Machine-learning estimates, not calculations

[estimated r2SCAN+rVV10] hexagonal NbGe2 (0001) on hexagonal Ti3Al (0001): W_sep = 4.44 J/m²
[estimated r2SCAN+rVV10] Fm-3m ThP(100) on Pnnm FeAs2(101) (remark: this method failed a lab check: work of separation): W_sep = 2.06 J/m²
[estimated r2SCAN+rVV10] Pna21 BiInO3(100) on Pm-3m UO3(110): W_sep = 1.88 J/m²
[estimated r2SCAN+rVV10] cubic Ta (110) on cubic Ni (100): W_sep = 5.21 J/m²
[estimated r2SCAN+rVV10] Fm-3m DyH2(111) on Cmcm Al2TiO5(010) (remark: this method failed a lab check: work of separation): W_sep = 1.5 J/m²
[estimated r2SCAN+rVV10] cubic Ir (100) on trigonal Cs2PtC2 (10-10) (remark: this method failed a lab check: work of separation): W_sep = 0.97 J/m²
[estimated r2SCAN+rVV10] cubic HoHg (110) on trigonal Ti3O (0001): W_sep = 3.12 J/m²
[estimated r2SCAN+rVV10] hexagonal Ti3Se4 (11-20) on trigonal Ge2Sb2Te5 (0001) (remark: this method failed a lab check: work of separation): W_sep = 0.19 J/m²
[estimated r2SCAN+rVV10] orthorhombic BaAg2 (011) on hexagonal CaP (10-10) (remark: this method failed a lab check: work of separation): W_sep = 1.05 J/m²
[estimated r2SCAN+rVV10] tetragonal Fe2B (101) on trigonal MgI2 (0001) (remark: this method failed a lab check: work of separation): W_sep = 0.08 J/m²
[estimated r2SCAN+rVV10] orthorhombic Ir2Si (100) on cubic Cr (110): W_sep = 4.75 J/m²
[estimated r2SCAN+rVV10] Pnma CoB(210) on Pnma LaRhO3(001) (remark: this method failed a lab check: work of separation): W_sep = 2.36 J/m²
[estimated r2SCAN+rVV10] Pm-3m LuPd(111) on F-43m InSb(111)A (remark: this method failed a lab check: work of separation): W_sep = 2.06 J/m²
[estimated r2SCAN+rVV10] hexagonal WN (0001) on trigonal Ag2F (10-10): W_sep = 2.74 J/m²
[estimated r2SCAN+rVV10] I41md NbAs(103) on R-3m PtTe(0001): W_sep = 0.78 J/m²
[estimated r2SCAN+rVV10] Pnnm InS(101) on P63mc GaN(10-10): W_sep = 1.4 J/m²
[estimated r2SCAN+rVV10] tetragonal In (001) on orthorhombic Ca2Sn (100) (remark: this method failed a lab check: work of separation): W_sep = 1.21 J/m²
[estimated r2SCAN+rVV10] orthorhombic Sr3SiO (010) on tetragonal Ba2OTe (001): W_sep = 0.67 J/m²
[estimated r2SCAN+rVV10] cubic Rh (111) on orthorhombic BaCl2 (001) (remark: this method failed a lab check: work of separation): W_sep = 0.71 J/m²
[estimated r2SCAN+rVV10] cubic CeO2 (111) on tetragonal MgF2 (110): W_sep = 0.67 J/m²
[estimated r2SCAN+rVV10] cubic ScAl3 (100) on cubic Co2FeAl (110): W_sep = 3.57 J/m²
[estimated r2SCAN+rVV10] cubic LaPd3 (100) on orthorhombic BiInO3 (100) (remark: this method failed a lab check: work of separation): W_sep = 1.9 J/m²
[estimated r2SCAN+rVV10] Cmc21 Rb2S3(010) on I41/a SrMoO4(001): W_sep = 0.49 J/m²
[estimated r2SCAN+rVV10] Fm-3m TiN(100) on Pmn21 AgCd2GaS4(100) (remark: this method failed a lab check: work of separation): W_sep = 0.88 J/m²
[estimated r2SCAN+rVV10] orthorhombic TiGe2 (111) on rhombohedral LiRhO2 (10-14) (remark: this method failed a lab check: work of separation): W_sep = 1.67 J/m²
[estimated r2SCAN+rVV10] cubic VIr3 (100) on cubic ZnTe (100) (remark: this method failed a lab check: work of separation): W_sep = 2.82 J/m²
[estimated r2SCAN+rVV10] cubic YPt3 (111) on orthorhombic Cu3Al (100): W_sep = 3.42 J/m²
[estimated r2SCAN+rVV10] orthorhombic Zr3AlN (021) on cubic CdSe (100) (remark: this method failed a lab check: work of separation): W_sep = 2.17 J/m²
[estimated r2SCAN+rVV10] hexagonal Hf5Si3 (10-10) on orthorhombic MoO3 (100) (remark: this method failed a lab check: work of separation): W_sep = 3.96 J/m²
[estimated r2SCAN+rVV10] cubic ZnTe (110) on rhombohedral RbTmO2 (0001): W_sep = 0.23 J/m²
[estimated r2SCAN+rVV10] orthorhombic InBr (010) on orthorhombic Ba2ZnBi2 (010): W_sep = 0.53 J/m²
[estimated r2SCAN+rVV10] rhombohedral Bi (0001) on cubic GaP (100) (remark: this method failed a lab check: work of separation): W_sep = 0.48 J/m²